Machine-learning estimates, not calculations

| Compound | Case | Method | Remark | Thermodynamic +3/+2 level above the valence band [eV] |
|---|---|---|---|---|
| diamond (C) | Ru on C's site next to interstitial Cl | ML-HSE06 | shallow levels aren't counted | 0.35 |